# Predictions of a model fitted to DFT for known or invented materials (not first-principles results)

AgZnGaS3(312) [Cc] (from the bulk band edges) was studied in ML-HSE, where its valence band maximum below the vacuum level equals 6.49 eV. Within ML-r2SCAN and r2SCAN+rVV10, RbYZnTe3 [Cmcm] is found to have an optical permittivity ε_opt of 6.16. La3AlTiSe7 [P63] was studied in ML-r2SCAN and r2SCAN+rVV10, where its static dielectric constant equals 17.9. A dilute Ti solute in As [R-3m] was studied in ML-r2SCAN+rVV10, where its solution energy relative to the elemental solute equals -0.27 eV. Mg on In's site in InAlN2 [Pna21] was studied in ML-DD-RSH-CAM (remark: further charges may be stable), where its (0/−) level relative to the valence band maximum equals 0.83 eV. Interstitial Ag in ZnTiO3 [R-3] was studied in an ML model of the study of a defect (r2SCAN, against HSE06's band edges) (remark: further charges may be stable), where its defect formation energy E_f (EF at midgap, most favorable chemical potentials) equals 3.91 eV. CaAgIn4(112) [Cmcm] was studied in ML-r²SCAN, where its surface energy γ equals 0.58 J m⁻². Within ML-r²SCAN, Nb4C3N [Pm-3m] is found to have a bulk modulus K of 318 GPa. Within ML-r²SCAN, W and N on each other's sites in Sr3AlWN5 [P21] (charge: 0) is found to have an energy cost of swapping two nearby atoms of 9.03 eV. Be2GaPN4 [Pmn21] was studied in ML-HSE06 with spin-orbit coupling where it matters, over all directions, where its conduction-band effective mass equals 0.46 m_e. a tantalum nitride (10-11) (P-62m)/enargite-type copper selenophosphate (010) Schottky contact was studied in ML-r2SCAN+rVV10 with HSE06 band edges (remark: this method failed a lab check), where its ΦBn equals 0.55 eV. Within ML-HSE06 + SOC, an Al0.8125In0.1875Sb/GaSb0.8125As0.1875 heterostructure, pseudomorphic on GaAs(001) (remark: this method failed a lab check) is found to have a CBM of GaAs0.1875Sb0.8125 relative to In0.1875Al0.8125Sb of 0.28 eV. NaLiZn3Sn3P4S4 [P-4] was studied in ML-HSE, where its estimated band gap equals 1.89 eV. LuNb2Zn6MoRh7 [Cmmm] was studied in ML-r²SCAN, where its ρ(300 K) equals 31.8 μΩ·cm. strontium magnesium tungstate [P21/c] was studied in ML-r²SCAN, where its valence-band hole effective mass equals 3.4 m_e. Within ML-r²SCAN, a-SiO2/(Ca,C)Ox/a-HfO2 (Ca:C = 75:25 in the interlayer) (remark: a learned potential made the glass; this method failed a lab check; the HfO2 is largely crystalline) is found to have a threshold voltage shift ΔVth of -0.805 V.